1. amorphous Si-Ca-B-O-N (cation ratio Si:Ca:B = 91:5:4, N/(N+O) = 0.79): ML-r2SCAN+rVV10 (remark: a learned potential made the glass) modulus of elasticity in tension 207 GPa
2. amorphous C40B60 at 2.106 g/cm³: ML-r2SCAN+rVV10 (remark: a learned potential made the glass) modulus of elasticity in tension 246 GPa
3. amorphous Ge37In10Si10Te43: ML-r2SCAN+rVV10 (remark: a learned potential made the glass) modulus of elasticity in tension 34.3 GPa
4. amorphous W43Al16B19Hf22: ML-r²SCAN (remark: a learned potential made the glass; the modulus is about 15% above a fully relaxed glass's) modulus of elasticity in tension 190 GPa
5. amorphous Al-Zr-Si-O-N (cation ratio Al:Zr:Si = 82:13:5, N/(N+O) = 0.32): ML-r2SCAN+rVV10 (remark: a learned potential made the glass) modulus of elasticity in tension 174 GPa
6. amorphous Si49Na32P19 oxide: ML-r2SCAN+rVV10 (remark: a learned potential made the glass) modulus of elasticity in tension 46.0 GPa
7. amorphous Pt53Ti32Y9Si6 oxide: ML-r2SCAN+rVV10 (remark: a learned potential made the glass) modulus of elasticity in tension 88 GPa
8. amorphous Si-Al-O-N (cation ratio Si:Al = 73:27, N/(N+O) = 0.37): ML-r2SCAN+rVV10 (remark: a learned potential made the glass) modulus of elasticity in tension 148 GPa
9. amorphous Ti–N–H (18 at.% Ti, 59 at.% N and 23 at.% H, density 1.830 g/cm³): ML-r2SCAN+rVV10 (remark: a learned potential made the glass) modulus of elasticity in tension 84 GPa
10. amorphous tin germanium zinc oxide (Ge/(Sn+Ge+Zn) = 0.12, Zn/(Sn+Ge+Zn) = 0.06): ML-r2SCAN+rVV10 (remark: a learned potential made the glass) modulus of elasticity in tension 119 GPa
11. amorphous Cu45Ti37Si18 oxynitride with 25% N: ML-r2SCAN+rVV10 (remark: a learned potential made the glass) modulus of elasticity in tension 104 GPa
12. amorphous Si68Al20B12 oxide: ML-r2SCAN+rVV10 (remark: a learned potential made the glass) modulus of elasticity in tension 66 GPa
13. amorphous Ni47Hf39La14 oxide: ML-r2SCAN+rVV10 (remark: a learned potential made the glass) modulus of elasticity in tension 117 GPa
14. amorphous Si-Bi-O-N (cation ratio Si:Bi = 66:34, N/(N+O) = 0.38): ML-r2SCAN+rVV10 (remark: a learned potential made the glass) modulus of elasticity in tension 93 GPa
15. amorphous Ta-Al-Sr-O-N (cation ratio Ta:Al:Sr = 66:18:16, N/(N+O) = 0.4): ML-r2SCAN+rVV10 (remark: a learned potential made the glass) modulus of elasticity in tension 115 GPa
16. amorphous Ge–Te–Se (28 at.% Ge, 68 at.% Te and 4 at.% Se): ML-r2SCAN+rVV10 (remark: a learned potential made the glass) modulus of elasticity in tension 20.4 GPa
17. Co–Cu–Si glass (61 at.% Co, 15 at.% Cu and 24 at.% Si): ML-r²SCAN (remark: a learned potential made the glass; the modulus is about 15% above a fully relaxed glass's) modulus of elasticity in tension 160 GPa
18. amorphous Si81W11B8 oxide: ML-r2SCAN+rVV10 (remark: a learned potential made the glass) modulus of elasticity in tension 55 GPa
19. amorphous TaHfTiBO$_x$ (Ta:Hf:Ti:B = 54:27:10:9): ML-r2SCAN+rVV10 (remark: a learned potential made the glass) modulus of elasticity in tension 101 GPa
20. amorphous TaYO$_x$ (Ta:Y = 54:46): ML-r2SCAN+rVV10 (remark: a learned potential made the glass) modulus of elasticity in tension 105 GPa
21. amorphous ZrSrSiO$_x$ (Zr:Sr:Si = 62:28:10): ML-r2SCAN+rVV10 (remark: a learned potential made the glass) modulus of elasticity in tension 97 GPa
22. amorphous Ge–Sb–Se (16 at.% Ge, 50 at.% Sb and 34 at.% Se): ML-r2SCAN+rVV10 (remark: a learned potential made the glass) modulus of elasticity in tension 28.1 GPa
23. amorphous Mg–B–C (40 at.% Mg, 32 at.% B and 28 at.% C, density 1.929 g/cm³): ML-r2SCAN+rVV10 (remark: a learned potential made the glass) modulus of elasticity in tension 101 GPa
24. amorphous Co–Se (32 at.% Co and 68 at.% Se): ML-r2SCAN+rVV10 (remark: a learned potential made the glass) modulus of elasticity in tension 32.4 GPa